Estimates, from a fitted model

ML-estimated fundamental gap [eV]:
Sn1.03Te0.25O0.75: 0.71
AlAs0.997Sb0.003: 2.1
RbMg2P3O10: 7.6
Cs2Ti0.59Pb0.41I6 (cesium titanium lead iodide): 1.2
CuB12(H5O12)2: 3.8
CuIn0.46Al0.54S2 (copper indium aluminum sulfide) (I-42d): 2.3
SCr2O6: 3.0
EuCdSnS4 (europium cadmium tin sulfide): 2.2
Ca0.5Sr0.5O (calcium strontium oxide): 6.1
Na2AgSb0.7P0.3 (Cmcm): 1.0
Zn0.9Pt0.1CN2: 3.4
Ag2GaGdTe4 (silver gallium gadolinium telluride): 0.9
Zn3AsN: 0.8
B0.0038Si0.0922Ge0.882Sn0.022: 0.67
Pr2Hf1.9Sn0.1Se7 (praseodymium hafnium tin selenide): 0.9
KIn(GeSe3)2: 2.2
CaCoTeO6: 1.8
K9TbSb4: 0.9
Na2Tm2PH5O9: 6.0
Ag0.99Ba0.01In5S8: 1.8
Ca2SbClO3: 3.8
AgInS1.91Se0.09: 1.9
Ca2.95Sr0.05Te2MoO10: 3.7
Cr2Hg6S10 (chromium mercury sulfide): 1.6